Task: estimate the ML-r2SCAN result for Se2PdTe3 (space group No. 194).
Answer: ρ(300 K) 75 uOhm cm

Task: estimate the ML-r²SCAN with HSE06 band edges result for the H interstitial (H_i) in PoO2 (space group No. 225) (remark: further charges may be stable).
Answer: E(+1/0) - E_VBM 2.5 eV

Task: estimate the ML-r2SCAN result for the V3Si/BAs(001) interface.
Answer: areal energy density of the interface 1.2 J/m^2

Task: estimate the ML-r²SCAN+rVV10 result for glassy Y0.31Zr0.28Si0.24Hf0.17O1.459N0.257 (remark: a learned potential made the glass).
Answer: mass density ρm 5.5 g/cm^3

Task: estimate the ML-r2SCAN result for Cs2SrP2O7 (space group No. 15).
Answer: effective mass of holes 9 m_0

Q: What does ML-GW (G0W0 from r²SCAN) give for WSeS (space group No. 216)?
A: The predicted Eg is 1.1 eV.

Task: estimate the ML-r²SCAN with HSE06 band edges result for the RhSb/GaSb(100) interface (remark: this method failed a lab check).
Answer: electron barrier height 0.4 eV

Q: What does ML-r2SCAN give for V8CrAl2 (space group No. 12)?
A: The bulk modulus K is 136 GPa.

Q: What does ML-HSE06 + SOC give for In0.25Al0.75As/InP on InAs0.625P0.375(110) (remark: this method failed a lab check)?
A: The valence band step from InP to In0.25Al0.75As is 0.2 eV.

Q: What does ML-HSE06 + SOC give for the junction between Al0.75Ga0.25As0.5625Sb0.4375 and In0.25Al0.75As0.5Sb0.5 on GaSb(001) (remark: this method failed a lab check)?
A: The valence band step from In0.25Al0.75As0.5Sb0.5 to Al0.75Ga0.25As0.5625Sb0.4375 is 0.1 eV.

Q: What does ML-r²SCAN+rVV10 with HSE06 band edges give for a Co2Si(100) [Pnma]/Sb2Te3(0001) [R-3m] stack (remark: this method failed a lab check)?
A: The electron barrier height is -0.1 eV.

Q: What does ML-r²SCAN+rVV10 give for V3S(110) [I-42m] on Li3P(0001) [P63/mmc], lattice match 4 (remark: this method failed a lab check)?
A: The W_sep is 1.3 J/m^2.

Q: What does ML-r²SCAN+rVV10 give for CuZn6SiSe8 (space group F-43m)?
A: The predicted Eg is 0.0 eV.

Task: estimate the ML-r²SCAN with HSE06's shift result for glassy 65WO3-14GeO2-12MgO-9SrO (mol%) (remark: a learned potential made the glass; this method failed a lab check).
Answer: predicted optical gap E_opt from Tauc extrapolation 4.3 eV

Task: estimate the ML-r2SCAN result for Al3Pd on top of amorphous ZrO2 (remark: a learned potential made the glass; this method failed a lab check).
Answer: metal gate effective work function 3.6 eV

Task: estimate the ML-r²SCAN+rVV10 result for Ba3W2O9(11-20) [R-3c] on InS(101) [Pnnm] (remark: this method failed a lab check).
Answer: W_sep 0.7 J/m^2

Q: What does ML-r2SCAN give for the Sn–Ti antisite pair in TiSnO4 (space group No. 13) (charge: 0)?
A: The formation energy of a close antisite pair is 0.0 eV.

Task: estimate the ML-r²SCAN+rVV10 with HSE06 band edges result for Hf(0001) deposited on Na2O(111) (antifluorite type).
Answer: electron barrier height 2.4 eV

Q: What does ML-r²SCAN+rVV10 give for Rb3PaBi3Pb3Br29 (space group No. 156)?
A: The conduction-band effective mass is 3 m_0.

Task: estimate the ML-r²SCAN+rVV10 result for MgCd2Sb6 (space group No. 22).
Answer: effective mass of holes 0.5 m_0

Task: estimate the ML-r2SCAN result for the Zr2Cu/AlN(0001) interface.
Answer: areal energy density of the interface 1.5 J/m^2

Task: estimate the ML-HSE06 result for CaAg2SiTe4 (space group No. 121).
Answer: predicted Eg 1.7 eV

Task: estimate the ML-r²SCAN, over all directions result for Rb2AsP2 (space group No. 70).
Answer: conduction-band effective mass 0.9 m_0

Task: estimate the ML-r²SCAN on a learned potential's paths result for vacancy-mediated O self-diffusion in Ba2InGdO5 (space group No. 194) (ion charge: -2, path: the easiest).
Answer: barrier height for migration 0.5 eV

Task: estimate the ML-r2SCAN result for the (110) surface of YCuBN (space group No. 129).
Answer: E_surf 1.3 J/m^2

Q: What does ML-r2SCAN give for Ba2InF7 (space group No. 62)?
A: The ε∞ is 2.4.

Task: estimate the ML-r²SCAN+rVV10 result for CsCdCl3 (space group No. 221).
Answer: effective mass of holes 1.0 m_0

Q: What does ML-r²SCAN+rVV10 give for K2NaAs (space group No. 194)?
A: The conduction-band effective mass is 0.16 m_0.

Task: estimate the ML-HSE06 result for amorphous La55As40V5 oxynitride with 40% N (remark: a learned potential made the glass).
Answer: predicted band gap including tail states 3.5 eV

Task: estimate the ML-r²SCAN+rVV10 result for C8H20AgBiBr5N (space group No. 2).
Answer: conduction-band effective mass 2.2 m_0

Task: estimate the ML-r²SCAN+rVV10 result for Pm-3m ScAl3(111) on R-3m TlBiS2(0001), fit 2 (remark: this method failed a lab check).
Answer: W_sep 0.4 J/m^2

Q: What does ML-r2SCAN give for Mg dissolved in Ni at 750 K?
A: The free energy of solute segregation to grain boundaries is -0.6 eV.